According to ML-r²SCAN with HSE06 band edges, interstitial Gd in Gd2WO6 (space group P2/c) (in the growth that favours it most) (remark: further charges may be stable) has a defect formation energy with E<sub>F</sub> halfway between the VBM and CBM of 1.5 eV.
According to ML-r²SCAN with HSE06 band edges, a Ti interstitial in TiGeO<sub>4</sub> (space group Cm, no. 8) (at the defect's most favorable μ limit) (remark: further charges may be stable) has a defect formation energy with E<sub>F</sub> halfway between the VBM and CBM of -0.7 eV.
According to ML-DFT (LDA), a Fe<sub>3</sub>GaC(11-26) slab (space group R-3m, no. 166) has an E<sub>surf</sub> of 2.3 J m-2.
According to ML-DFT-HSE06, a Rb-on-As antisite in Rb<sub>2</sub>AgAs (space group Cmcm, no. 63) (remark: further charges may be stable) has a (0/-) CTL above the VBM of 1.5 eV.
At the ML-r²SCAN+rVV10, from the Fermi surface level, AuS<sub>2</sub> (space group R3m, no. 160) shows a directionally averaged Drude plasma energy of 3.2 eV.
According to ML-HSE06 + spin-orbit coupling, the interface of Hg<sub>0.0625</sub>Zn<sub>0.1875</sub>Mg<sub>0.75</sub>S<sub>0.625</sub>Te<sub>0.375</sub> with InP<sub>0.875</sub>As<sub>0.125</sub> grown on InP(001) (remark: this method failed a lab check) has a valence band offset (first layer relative to the second layer) of -0.4 eV.
According to ML-DFT-r2SCAN, Ba<sub>2</sub>Cu<sub>2</sub>O<sub>5</sub> (space group Pna2<sub>1</sub>, no. 33) has an electronic dielectric constant of 4.8.
At the ML-DFT-r2SCAN level, CdRu<sub>2</sub>O<sub>6</sub> (space group Pmmn, no. 59) (remark: without LO-TO splitting) shows a top zone-centre optical mode of 749 1/cm.
According to ML-DFT-r2SCAN, the (001) surface of MgPtAuIn (space group P4mm) has a work function φ of 4.3 eV.
At the ML-DFT-r2SCAN level, LaRh6Ge4 (space group P-6m2) shows an intrinsic resistivity at 300 K of 27 uOhm cm.
According to ML-DFT-r2SCAN, a neutral Ga vacancy in Na2RuGa (space group F-43m) (Ga-rich) has a defect formation energy of 1.7 eV.
At the ML-r²SCAN+rVV10 level, a stack of two LiB<sub>2</sub>Se<sub>6</sub> monolayers (remark: this method failed a lab check) shows an ideal work of separation of 0.28 J m-2.
According to ML-r²SCAN with HSE06 band edges, Li at the Mg position in Ba<sub>4</sub>MgSi<sub>2</sub>N<sub>6</sub> (space group Fddd, no. 70) (at the defect's most favorable μ limit) (remark: further charges may be stable) has a defect formation energy with E<sub>F</sub> halfway between the VBM and CBM of 0.7 eV.
According to ML-r²SCAN+rVV10 on a learned potential's paths, V<sub>Tl</sub> migration in Rb<sub>3</sub>Tl<sub>4</sub>Pt<sub>2</sub>Br<sub>10</sub>Cl (space group P2<sub>1</sub>/c, no. 14) (ion charge: 1, path: the easiest) has a migration energy of 0.9 eV.
At the ML-r²SCAN with HSE06 band edges level, Ti<sub>3</sub>Au on top of GaN (0001) (remark: this method failed a lab check) shows an n-SBH of 0.5 eV.
According to ML-RPBE, a Nb<sub>6</sub>H<sub>5</sub>(131) slab (space group C2/m, no. 12) has an energy of adsorption of CH<sub>3</sub> (GGA-RPBE) of 0.2 eV.